Estimates for ideal, clean interfaces

film of I4/mmm NbGa$_{3}$(101) on Pm-3m ZrRu(100) by ML-r2SCAN+rVV10 -> separation work 4.11 J m⁻²
film of I4$_{1}$md TaAs(001) on Pnna GeAsSe(001) by ML-r2SCAN+rVV10 (remark: this method failed a lab check: work of separation) -> separation work 1.82 J m⁻²
film of Pnma SrNbO$_{3}$(010) on Pm-3m Ti$_{3}$AlC(100) by ML-r2SCAN+rVV10 -> separation work 4.48 J m⁻²
P63/mcm Y5Si3(10-10) on P-31c Ti3O(10-11) by ML-r2SCAN+rVV10 -> separation work 3.06 J m⁻²
film of Fm-3m Au(110) on Fd-3m LiZn(100) by ML-r2SCAN+rVV10 -> separation work 2.45 J m⁻²
film of P-6m2 InSe(0001) on Pnma BaCu$_{2}$S$_{2}$(101) by ML-r2SCAN+rVV10 -> separation work 0.39 J m⁻²
film of Fm-3m Rh(110) on P6$_{3}$/mcm Ti$_{5}$Si$_{3}$(10-10) by ML-r2SCAN+rVV10 -> separation work 6.15 J m⁻²
film of P4/nmm PaAs$_{2}$(001) on P2$_{1}$/m HfTe$_{3}$(001) by ML-r2SCAN+rVV10 -> separation work 0.71 J m⁻²
film of P4/mmm FePd(001) on Fd-3m Ge(100) by ML-r2SCAN+rVV10 (remark: this method failed a lab check: work of separation) -> separation work 2.85 J m⁻²
film of F-43m NbRuSb(110) on Fm-3m BaS(100) by ML-r2SCAN+rVV10 -> separation work 0.9 J m⁻²
film of I4/mmm HfH$_{2}$(101) on P4/nmm LaOF(101) by ML-r2SCAN+rVV10 (remark: this method failed a lab check: work of separation) -> separation work 0.84 J m⁻²
film of Fm-3m KBr(100) on Pmn2$_{1}$ Te$_{2}$SO$_{7}$(010) by ML-r2SCAN+rVV10 -> separation work 0.13 J m⁻²
film of P6$_{3}$/mmc Re(10-10) on I-4 Zr$_{3}$Te(100) by ML-r2SCAN+rVV10 -> separation work 3.69 J m⁻²
film of I4/mcm Co$_{2}$B(101) on I4$_{1}$/amd Sn(110) by ML-r2SCAN+rVV10 -> separation work 2.8 J m⁻²
film of P6$_{3}$/mmc LiO(0001) on F-43m DyNiSb(110) by ML-r2SCAN+rVV10 -> separation work 3.14 J m⁻²
Pnnm CuSe2(001) on I4/mcm Cr5B3(112) by ML-r2SCAN+rVV10 -> separation work 3.64 J m⁻²